amorphous 46TiO2–28SiO2–26HfO2 (mol%) / ML-r²SCAN (remark: a learned potential made the glass) / εs 14.9
Ta5N3 (tantalum nitride) (P321, trigonal) / ML-r²SCAN (remark: without LO-TO splitting) / highest Γ-point phonon frequency 635 cm^-1
a-As59Sb8Ga13S20 / ML-r²SCAN with HSE06's shift (remark: a learned potential made the glass; this method failed a lab check) / predicted Tauc gap 0.82 eV
Fe4Au4C (I4/mmm), (001) surface / ML-r²SCAN / specific surface energy 1.01 J m⁻²
Fe-Pd compound FePd4 (I4/m, tetragonal), (121)-oriented surface / ML-BEEF-vdW, on RPBE's structures / BEEF-vdW hydrogen adsorption energy E_ads -0.35 eV
B3Pt6InSn2Hf6(001) surface (Cmcm, orthorhombic) / ML-r²SCAN / S adsorption energy (r2SCAN) -1.20 eV
DyNiSb (dysprosium nickel antimonide) (P63mc, hexagonal) / ML-r²SCAN / Drude plasma frequency 1.67 eV
Fe(110) deposited on ZnTiO3(10−14) / ML-r²SCAN+rVV10 with HSE06 band edges / φBn 1.26 eV
amorphous B0.7Y0.3O1.5 on GaN / ML-r²SCAN with hybrid band edges (remark: a learned potential made the glass; this method failed a lab check) / conduction band offset (B0.7Y0.3O1.5 minus GaN) 3.38 eV
Na2Mo2O7 (sodium molybdenum oxide) (P-1, triclinic) / ML-r²SCAN / electron band mass 8.7 mₑ
GaAs covered by a-Ti0.6Al0.4O1.8 / ML-r²SCAN with hybrid band edges (remark: a learned potential made the glass; this method failed a lab check) / conduction band offset (Ti0.6Al0.4O1.8 minus GaAs) 0.95 eV
Pd2TaRh5B2 (palladium tantalum rhodium boride) (P4/mbm, tetragonal), (110)-oriented surface / ML-r²SCAN / electron work function 4.59 eV
amorphous H39C39B22 at 2.179 g/cm³ / ML-r²SCAN (remark: a learned potential made the glass) / εs 8.4
LuGdO3 (lutetium gadolinium oxide) (P63cm, hexagonal), (11-20)-oriented surface, from the bulk band edges / ML-HSE / ionization potential (IP) 6.02 eV
Sc-Co-Ir compound Sc2Co3Ir (P-6m2, hexagonal) / ML-r²SCAN, quasi-harmonic to first order / mean linear thermal expansion coefficient at room temperature from r2SCAN 9.8 10⁻⁶/K
BiAl2Se4 (bismuth aluminum selenide) (P4/nnc, tetragonal), F atom occupying a Se lattice site (F_Se) / ML-HSE (remark: further charges may be stable) / (+/0) thermodynamic transition level above the valence band edge 2.02 eV